# ML estimates for materials that may not exist

[ML-DFT (PBEsol)] Sn3SbAs in P3m1: intrinsic resistivity at 300 K = 26.4 micro-ohm cm
[ML-r2SCAN meta-GGA] intermetallic Pd2Al in Pnma: intrinsic resistivity at 300 K = 11.6 micro-ohm cm